Rough figures, taken from calculations and perturbed at random.

System: Ca migration by the interstitial mechanism in GaN (P63mc, wurtzite, charge +2); functional: approximate r²SCAN; upper bound to the energy barrier for migration in three dimensions: about 1.62 eV.
The predicted E_mig for 3D diffusion for diffusion of interstitial Zr in zinc-blende SeZn (q = +2, unpaired electrons: 2) (remark: The search reached its limit of time before it had tried every likely hop, so a lower path is likelier than usual; If the spin changes on the way, to 0 unpaired electrons, the barrier in r2SCAN could be as low as 0.74 eV; If the spin changes on the way, to 0 unpaired electrons, the barrier in HSE06 could be as low as 0.90 eV), using approximate r²SCAN, is 1.23 eV.
Applied to HfS2/SbI3 bilayer (remark: this method failed a lab check: barrier for holes), approximate r2SCAN+rVV10 with HSE06 band edges gives the valence-band offset (SbI3 minus HfS2) as about 0.2 eV.
For La3TaO7 (110)/AgCuS (100), the conduction-band offset (La3TaO7 minus AgCuS) expected from approximate r2SCAN+rVV10 with HSE06 band edges is about 2.74 eV.
The approximate r2SCAN with HSE06 band edges number for the Schottky barrier to the conduction band of Si (111) with a HfSi2 overlayer, with interfacial Ti (remark: this method failed its lab check) is about 0.5 eV.
At the approximate HSE06 level, the pair binding energy (positive = bound) for neutral pair from neutral constituents for Ca_Zr–Y_Zr in monoclinic O2Zr (P21/c, No. 14) (remark: the host may rearrange around Ca_Zr–Y_Zr(0); the host may rearrange around Ca_Zr(0)) is about 1.02 eV.
Going by approximate r²SCAN, the E(solute at interface) − E(solute in bulk GaP) for the Na interstitial at the interface between GaP and the Si(001) substrate (1.69·10¹⁴ at./cm²) should be about -0.23 eV.
In the case of B (01-12) contacted by cubic TaN (100) (remark: this method failed a lab check: a barrier's change between two metals on one substrate), the Schottky barrier to the conduction band from approximate r2SCAN+rVV10 with HSE06 band edges is about 1.96 eV.
The approximate HSE06 value of the E_mig within the (0 0 1) plane for diffusion of interstitial Mo in rhombohedral FOY (q = +2) (remark: In r2SCAN the search met a form with two or more host atoms on other elements' sites, 3.9 eV under the path's top; The program warned of excitonic_instability at the lowest form or on the highest hop, so an electronic state may not be the lowest) is 4.74 eV.
The approximate HSE06 (VASP, unrelaxed, k points: 2) prediction for the impurity segregation energy from the bulk of gallium replacing silicon at site 2 (surrounded by 2 Ge and 2 Si) in atomic layer 2 of sample 1 of an amorphous Ni0.50(Si,Ge)0.50 contact on Si0.5Ge0.5 is about -0.6 eV.
The entry for a Zn0.5625Mg0.4375S0.6875Te0.3125/Hg0.4375Zn0.0625Mg0.5S heterostructure, coherently strained to (001)-oriented GaAs records the approximate HSE06 with spin–orbit coupling conduction-band offset (Hg0.4375Zn0.0625Mg0.5S minus Zn0.5625Mg0.4375S0.6875Te0.3125) as -0.91 eV.
The table lists the approximate HSE06 metastable (−1/0) charge transition level below the CBM for Ga on Cd's site next to a vacancy of Cd in zinc-blende CdTe (F-43m) as about 0.8 eV.
[approximate r2SCAN (VASP, on a learned potential's structure, cutoff ev: 450, grain ang: 13.5, mesh ang: 32, relaxed ang: 9)] The segregation energy normalised per defect for a Σ = 5 (210) coincidence-site-lattice boundary in Cu with C occupying interstitial void 3 in a 2-fold cell is about -0.64 eV.
